Please note that all values here are machine-learned estimates of the indicated method's results, not actual calculations or measurements. Some random noise has been added.

Note that the ML-HSE06 hybrid DFT binding energy E_b (isolated defects minus complex) for neutral defects for silicon-site palladium neighboring germanium-site arsenic (Pd_Si–As_Ge) in zinc-blende Si0.5Ge0.5 (alloy with ordered site occupancy) is 1.42 eV.
Q: What is the ML-HSE06 hybrid DFT binding energy (positive if they attract) (between neutral defects) for a pair made of a Co interstitial defect and a Cr interstitial defect in Ge? A: 1.1 eV.
The ML-HSE06 hybrid DFT result for the E$_{b}$ (neutral pair from neutral constituents, positive means attraction) of a Pd$_{Si}$-Y$_{Si}$ pair in zinc-blende GeSi (F$\bar{4}$3m, No. 216, modeled as an ordered alloy) is about 1.2 eV.
For C at an interstitial site added to a dopant-vacancy complex of composition In4V in α-Ge (remark: all defects neutral), we find the ML-HSE06 hybrid DFT incremental interstitial binding energy to be about 3.18 eV.
The predicted interstitial detachment energy (cost of moving the added interstitial far from the cluster, all species neutral) for a vacant site bordered by four C in substitutional positions in elemental silicon after capturing the O interstitial, using ML-HSE06 hybrid DFT, is 0.2 eV.
In this work, the binding energy (positive if they attract) (between neutral defects) for an O dopant on a Si site adjacent to a Ni interstitial defect (O<sub>Si</sub>–Ni<sub>i</sub>) in zinc-blende Si<sub>0.5</sub>Ge<sub>0.5</sub> (atomically ordered alloy) at the ML-HSE06 hybrid DFT level is 1.6 eV.
Here the association energy (neutral defects, isolated defects minus complex) for a chromium–lithium defect pair (Cr_Si–Li_i) in Si (silicon) is given by ML-HSE06 hybrid DFT as 1.5 eV.
With the ML-HSE06 hybrid DFT functional, the incremental interstitial binding energy for an interstitial Mo atom attached to a complex of one vacancy and one S on adjoining lattice sites in diamond cubic silicon (remark: all defects neutral) works out to about 2.9 eV.
